Estimated by a model fitted to DFT

formula, system, method, remark, result
3C-SiC, nearest-neighbor pair of Sb on the Si site and a Lu atom occupying a Si site, surrogate HSE06, -, binding energy (positive if they attract) (Lu_Si(-1) + Sb_Si(+1) → Lu_Si–Sb_Si(0)) 0.32 eV
diamond, interstitial Ga atoms in the -1 charge state, surrogate HSE06, -, migration barrier 4.47 eV
wurtzite ZnO, "C at an O site next to an extra, interstitial Na atom", ML-HSE06, shallow levels aren't counted, "+5/+3 level, VBM-referenced 0.09 eV"
CaF2, "Be_Ca-V_Ca pair carrying total charge -2, fluorite-type", estimated HSE06, -, migration barrier 1.35 eV